Rough figures, taken from calculations and perturbed at random

HfO2 [Pca21], La on Hf's site next to interstitial H | approximate HSE06 | (0/+) donor level above the valence band: 0.39 eV